Approximate values from a learned model for known or invented materials (not simulated directly)

Zr3Cr2Zn6 (Pmmn) by ML-r²SCAN => plasma energy 2.08 eV
tetragonal MgSnBi2 (I-42d, tetragonal) by ML-r²SCAN => enthalpy of formation -0.05 eV/atom